c-BN(100)/cubic BaS(100), coincidence cell 2
functional: ML-r²SCAN+rVV10 with HSE06 band edges
valence band lineup (BN measured from BaS): 0.24 eV

cubic Si(110)/orthorhombic KNbO<sub>3</sub>(010), coincidence cell 3
functional: ML-r²SCAN+rVV10 with HSE06 band edges
valence band lineup (Si measured from KNbO<sub>3</sub>): 2.99 eV

tetragonal AgYTe<sub>2</sub>(001)/hexagonal CdSe(11-20)
functional: ML-r²SCAN+rVV10 with HSE06 band edges
valence band lineup (AgYTe<sub>2</sub> measured from CdSe): 0.88 eV

rhombohedral ZnGeO<sub>3</sub>(0001)/orthorhombic BaTiO<sub>3</sub>(100)
functional: ML-r²SCAN+rVV10 with HSE06 band edges
valence band lineup (ZnGeO<sub>3</sub> measured from BaTiO<sub>3</sub>): -0.61 eV

monoclinic AlNbO<sub>4</sub>(001)/cubic BaSnO<sub>3</sub>(110), coincidence cell 2
functional: ML-r²SCAN+rVV10 with HSE06 band edges
valence band lineup (AlNbO<sub>4</sub> measured from BaSnO<sub>3</sub>): -0.17 eV

Fddd RuAl2(111) on C2/m Ga4GeO8(001)
functional: ML-r²SCAN+rVV10 with HSE06 band edges
valence band lineup (RuAl<sub>2</sub> measured from Ga<sub>4</sub>GeO<sub>8</sub>): 4.19 eV

cubic SrF<sub>2</sub>(110)/tetragonal ZnSnP<sub>2</sub>(100)
functional: ML-r²SCAN+rVV10 with HSE06 band edges
valence band lineup (SrF<sub>2</sub> measured from ZnSnP<sub>2</sub>): -4.40 eV

tetragonal SnO(001)/monoclinic Bi<sub>2</sub>Se<sub>3</sub>O<sub>10</sub>(110), coincidence cell 2
functional: ML-r²SCAN+rVV10 with HSE06 band edges
valence band lineup (SnO measured from Bi<sub>2</sub>Se<sub>3</sub>O<sub>10</sub>): 3.56 eV

Pna21 ZnCl2(010) on P21/c As2Se3(010)
functional: ML-r²SCAN+rVV10 with HSE06 band edges
valence band lineup (ZnCl<sub>2</sub> measured from As<sub>2</sub>Se<sub>3</sub>): -2.27 eV

tetragonal AgInSe<sub>2</sub>(110)/chalcopyrite AgGaTe<sub>2</sub>(101)
functional: ML-r²SCAN+rVV10 with HSE06 band edges
valence band lineup (AgInSe<sub>2</sub> measured from AgGaTe<sub>2</sub>): -0.40 eV

aragonite-type LaBO<sub>3</sub>(101)/rhombohedral NaScO<sub>2</sub>(10-14)
functional: ML-r²SCAN+rVV10 with HSE06 band edges
valence band lineup (LaBO<sub>3</sub> measured from NaScO<sub>2</sub>): -0.76 eV

cubic Rb<sub>2</sub>Se(111)/trigonal SrZn<sub>2</sub>P<sub>2</sub>(0001)
functional: ML-r²SCAN+rVV10 with HSE06 band edges
valence band lineup (Rb<sub>2</sub>Se measured from SrZn<sub>2</sub>P<sub>2</sub>): -0.77 eV

F-43m CdSe(110) on Pnma Sr2Sn(100)
functional: ML-r²SCAN+rVV10 with HSE06 band edges
valence band lineup (CdSe measured from Sr<sub>2</sub>Sn): -1.53 eV

trigonal MgCl<sub>2</sub>(0001)/orthorhombic CsS(010)
functional: ML-r²SCAN+rVV10 with HSE06 band edges
valence band lineup (MgCl<sub>2</sub> measured from CsS): -4.98 eV

tetragonal AgInS<sub>2</sub>(101)/cubic CdSe(111)A
functional: ML-r²SCAN+rVV10 with HSE06 band edges
valence band lineup (AgInS<sub>2</sub> measured from CdSe): 0.04 eV

perovskite LaLuO<sub>3</sub>(100)/cubic Rb<sub>2</sub>O(110)
functional: ML-r²SCAN+rVV10 with HSE06 band edges
valence band lineup (LaLuO<sub>3</sub> measured from Rb<sub>2</sub>O): -1.49 eV

cubic SrTe(100)/trigonal BaSb<sub>2</sub>O<sub>6</sub>(10-12)
functional: ML-r²SCAN+rVV10 with HSE06 band edges
valence band lineup (SrTe measured from BaSb<sub>2</sub>O<sub>6</sub>): 3.37 eV

cubic KMgF<sub>3</sub>(110)/rhombohedral Ga<sub>2</sub>O<sub>3</sub>(01-12)
functional: ML-r²SCAN+rVV10 with HSE06 band edges
valence band lineup (KMgF<sub>3</sub> measured from Ga<sub>2</sub>O<sub>3</sub>): -2.67 eV

orthorhombic V<sub>2</sub>MoO<sub>8</sub>(010)/cubic InP(110)
functional: ML-r²SCAN+rVV10 with HSE06 band edges
valence band lineup (V<sub>2</sub>MoO<sub>8</sub> measured from InP): -1.21 eV

rhombohedral ZnSnF<sub>6</sub>(01-12)/hexagonal MoTe<sub>2</sub>(0001)
functional: ML-r²SCAN+rVV10 with HSE06 band edges
valence band lineup (ZnSnF<sub>6</sub> measured from MoTe<sub>2</sub>): -5.90 eV

TiO<sub>2</sub>(112) [I4<sub>1</sub>/amd]/γ-Bi<sub>2</sub>MoO<sub>6</sub>(110)
functional: ML-r²SCAN+rVV10 with HSE06 band edges
valence band lineup (TiO<sub>2</sub> measured from Bi<sub>2</sub>MoO<sub>6</sub>): -0.59 eV

orthorhombic RuSb<sub>2</sub>(110)/trigonal Te(10-10)
functional: ML-r²SCAN+rVV10 with HSE06 band edges
valence band lineup (RuSb<sub>2</sub> measured from Te): -0.55 eV

R3m BaTiO3(11-20) on Cmcm Sr2Ta2O7(010), fit 2
functional: ML-r²SCAN+rVV10 with HSE06 band edges
valence band lineup (BaTiO<sub>3</sub> measured from Sr<sub>2</sub>Ta<sub>2</sub>O<sub>7</sub>): 0.60 eV

cubic CuBr(110)/cubic Ge(110)
functional: ML-r²SCAN+rVV10 with HSE06 band edges
valence band lineup (CuBr measured from Ge): -1.11 eV

tetragonal AgLaOS(102)/tetragonal BaSrTi<sub>2</sub>O<sub>6</sub>(110) [perovskite (100)]
functional: ML-r²SCAN+rVV10 with HSE06 band edges
valence band lineup (AgLaOS measured from BaSrTi<sub>2</sub>O<sub>6</sub>): 1.56 eV

trigonal Te(10-10)/rhombohedral CdCl<sub>2</sub>(0001)
functional: ML-r²SCAN+rVV10 with HSE06 band edges
valence band lineup (Te measured from CdCl<sub>2</sub>): 4.17 eV

Cmcm CaSO4(100) on F-43m CdS(110)
functional: ML-r²SCAN+rVV10 with HSE06 band edges
valence band lineup (CaSO<sub>4</sub> measured from CdS): -2.37 eV

P63mc PbI2(0001) [4H polytype] on Fddd Sc2Te3(001)
functional: ML-r²SCAN+rVV10 with HSE06 band edges
valence band lineup (PbI<sub>2</sub> measured from Sc<sub>2</sub>Te<sub>3</sub>): -2.12 eV

Fm-3m LiBr(100) on Pnma CaSnO3(100), fit 2
functional: ML-r²SCAN+rVV10 with HSE06 band edges
valence band lineup (LiBr measured from CaSnO<sub>3</sub>): 0.75 eV

monoclinic As<sub>2</sub>Te<sub>3</sub>(001)/chalcopyrite-type CuPN<sub>2</sub>(110), coincidence cell 4
functional: ML-r²SCAN+rVV10 with HSE06 band edges
valence band lineup (As<sub>2</sub>Te<sub>3</sub> measured from CuPN<sub>2</sub>): 0.76 eV

rock-salt NaI(110)/zinc-blende BeTe(100)
functional: ML-r²SCAN+rVV10 with HSE06 band edges
valence band lineup (NaI measured from BeTe): -2.14 eV

P21/c Ba2TiO4(10-1) on Pnma BiF3(101)
functional: ML-r²SCAN+rVV10 with HSE06 band edges
valence band lineup (Ba<sub>2</sub>TiO<sub>4</sub> measured from BiF<sub>3</sub>): 1.52 eV